Learned estimates of DFT results for real and hypothetical materials (not calculations):

GaCo<sub>4</sub>Si<sub>2</sub>Ge in No. 4 was studied in ML-r2SCAN, where its interband ε2 (0.5 eV) equals 21.
Zr<sub>2</sub>PtN in No. 63 was studied in ML-r2SCAN, where its interband ε2 (0.5 eV) equals 47.
V<sub>4</sub>CuCo<sub>3</sub> in No. 47 was studied in ML-r2SCAN, where its interband ε2 (0.5 eV) equals 69.
Pt<sub>3</sub>Zn<sub>4</sub> in No. 12 was studied in ML-r2SCAN, where its interband ε2 (0.5 eV) equals 56.
Within ML-r2SCAN, CoNi<sub>3</sub>Cu in No. 160 is found to have an interband ε2 (0.5 eV) of 66.
SrMgHf2Si2 in P-3m1 was studied in ML-r2SCAN, where its interband ε2 (0.5 eV) equals 27.
Within ML-r2SCAN, Mg<sub>3</sub>Fe in No. 185 is found to have an interband ε2 (0.5 eV) of 77.
Al<sub>3</sub>TiN<sub>4</sub> in No. 165 was studied in ML-r2SCAN, where its interband ε2 (0.5 eV) equals 2.0.
ScSb in No. 225 was studied in ML-r²SCAN+rVV10, where its interband ε2 (0.5 eV) equals 2.8.
Within ML-r2SCAN, Sr<sub>4</sub>CaSi<sub>3</sub> in No. 140 is found to have an interband ε2 (0.5 eV) of 5.
Y4Al12ZnCoTe in P3m1 was studied in ML-r2SCAN, where its interband ε2 (0.5 eV) equals 64.
Mg<sub>6</sub>NiPd<sub>2</sub> in No. 136 was studied in ML-r2SCAN, where its interband ε2 (0.5 eV) equals 98.
Ba4Bi2N in I4/mmm was studied in ML-r2SCAN, where its interband ε2 (0.5 eV) equals 12.
Sc<sub>2</sub>RuRh<sub>9</sub> in No. 123 was studied in ML-r2SCAN, where its interband ε2 (0.5 eV) equals 125.
NbMgZnIn<sub>2</sub> in No. 11 was studied in ML-r2SCAN, where its interband ε2 (0.5 eV) equals 33.
DyRh2As2 (dysprosium rhodium arsenide) in I4/mmm, #139 was studied in ML-r2SCAN, where its interband ε2 (0.5 eV) equals 50.